Calculated results with some random noise added

approximate r²SCAN gives Hf migration by the interstitial mechanism in LaAlO3 (space group R-3c) (rhombohedral, charge +4) (remark: In r2SCAN a form with the displaced host atom further from the guest, or the host further rearranged, lies up to 0.5 eV below the lowest compact form) a migration barrier in all three dimensions of 3.3 eV.